Machine-learning estimates, not calculations

cubic AuZn(100) grown on cubic GaN(100) by ML-estimated r2SCAN+rVV10 (remark: this method failed a lab check: work of separation) -> work of separation 3.3 J/m²
fcc Pb(110) grown on tetragonal Cu2CdSiTe4(110) by ML-estimated r2SCAN+rVV10 (remark: this method failed a lab check: work of separation) -> work of separation 0.7 J/m²
cubic YPd3(110) grown on cubic ScSb(100) by ML-estimated r2SCAN+rVV10 -> work of separation 2.6 J/m²
tetragonal YB4(100) grown on cubic GaP(110) by ML-estimated r2SCAN+rVV10 (remark: this method failed a lab check: work of separation) -> work of separation 1.6 J/m²
rhombohedral Ni3S2(10-11) grown on orthorhombic Cr3C2(100) by ML-estimated r2SCAN+rVV10 -> work of separation 3.3 J/m²
CsCl-type HoHg(110) grown on rock-salt TbTe(100) by ML-estimated r2SCAN+rVV10 -> work of separation 1.4 J/m²
Pbam Ru5Si3(100) on Cmce KO(111) by ML-estimated r2SCAN+rVV10 (remark: this method failed a lab check: work of separation) -> work of separation 1.3 J/m²
P6/mmm VB2(10-11) on Pmc21 AlGaN2(010) [wurtzite (10-10)] by ML-estimated r2SCAN+rVV10 (remark: this method failed a lab check: work of separation) -> work of separation 1.7 J/m²
trigonal BiPO4(0001) grown on tetragonal YPO4(100) by ML-estimated r2SCAN+rVV10 -> work of separation 0.8 J/m²
α-Pt2Si(101) grown on rhombohedral RbLuSe2(11-20) by ML-estimated r2SCAN+rVV10 (remark: this method failed a lab check: work of separation) -> work of separation 1.1 J/m²
C49 ZrSi2(001) grown on rock-salt PaN(100) by ML-estimated r2SCAN+rVV10 -> work of separation 2.3 J/m²
interface between Ir(111) and MgB2(10−11) by ML-estimated r2SCAN+rVV10 (remark: this method has passed no lab check, and failed one on pairs that react) -> work of separation 3.9 J/m²
C15 NdPt2(110) grown on 413 MAX phase AlTi4N3(0001) by ML-estimated r2SCAN+rVV10 -> work of separation 4.3 J/m²
cubic HfC(100) grown on trigonal SnSe2(0001) by ML-estimated r2SCAN+rVV10 (remark: this method failed a lab check: work of separation) -> work of separation 0.9 J/m²
cubic VH2(111) grown on monoclinic CoGe(001) by ML-estimated r2SCAN+rVV10 -> work of separation 2.9 J/m²
C2/m AlNbO4(20-1) on I4/mmm RbAgO(110) by ML-estimated r2SCAN+rVV10 -> work of separation 0.9 J/m²